Estimates, from a fitted model

ML-estimated lattice parameter a [ångströms]:
BPd₄ (P4/nmm, tetragonal) = 5.408
CaHfF₆ (R-3, rhombohedral) = 7.99
ScAs₃ (P4/mmm, tetragonal) = 4.339
I4/mcm Se5FeIn0.04Sb1.96 = 7.20
BiTi (Fm-3m, cubic) = 5.146
I41/amd Te2Bi4Se3O7 = 5.791
Co₀.₈₅Zn₀.₁₅Fe₂O₄ (Fd-3m, cubic) = 8.53
Pd₀.₉₄₅₇Pt₀.₀₂₉₂Mn₁.₀₅Te₀.₉₇₅ (F-43m, cubic) = 6.62
YbPdGe₀.₁Si₀.₉ (P-62m, hexagonal) = 7.28
Rb₂RuI₆O₁₈ (R-3, rhombohedral) = 10.72
P-31c LiBaInF6 = 5.908
P-31m ZrHg3F6 = 6.003
R-3m LiNdTe2 = 4.427
Fe₂Mn₂O₇ (Fd-3m, cubic) = 8.56
MnAs₃H₄NO₆ (R3, rhombohedral) = 9.02
Nb₃Au₀.₁₂Pt₀.₈₈ (Pm-3n, cubic) = 5.331